ML estimates for real and hypothetical materials (not simulated directly):

Ti2Ba3Be in P63/mmc, (0001) surface by ML-r2SCAN meta-GGA => Ead of O using r²SCAN -2.54 eV
Y3Nb7FeCu3Ge3 in Pmm2 by ML-r2SCAN meta-GGA => formation enthalpy -0.32 eV atom⁻¹